Estimates, from a fitted model

ML-estimated band gap [electron-volts]
Cs₂Nb₂P₂S₁₁: 2.17
Ga₁.₂Sb₀.₈Se₀.₀₆: 0.65
SmY0.95Ce0.05O3: 5.22
Sr₃Sc₆Sn₂O₁₄: 3.75
La₀.₉₅Bi₁.₀₅S₃: 0.97
Cs₂Hg₃Br₈: 3.08
Ba₆Tl₂Ga₂Te₉Cl₈: 1.69
Mo₀.₁₁W₀.₈₉S₂: 2.09
Rb₂WI₆: 0.99
Ba₃Cu₉NiAg₂O₁₄: 1.04
Ga0.3In0.7P: 1.71
Ba₈Ga₂IrO₁₄ (space group C2/m): 0.87
Na0.18Rb0.82Ag2AsS4: 2.45
InP0.32Sb0.68: 0.32
Ca₃Ti₂Si₃Cl₁₂: 1.66
Cd₂Fe₂O₇: 0.93
NaSe₄TbZr: 1.66
CuCl₀.₆F₀.₄: 2.84
LiSrAsS₃: 2.55
BaAgSF: 2.79
Li₂RbSb (space group Fm3̄m): 1.43
YBiFe₂O₆: 1.82
KAl2O5 (space group Pmmn): 5.56
InHW₂O₆: 1.52
Tl₄CdTe₃ (space group I4/mcm): 0.56
Cd₀.₁Hg₀.₉Te: 0.15
SrGdAgTe₃: 1.46
LiIn(ClO₃)₄: 6.25
Na₂BaSnS₃.₈₈Se₀.₁₂: 3.04
Ho₀.₅Lu₀.₅PO₄ (space group I4₁/amd): 8.33
LiB₁₄F: 2.15
Y₁.₉₂Ce₀.₀₈O₃: 5.64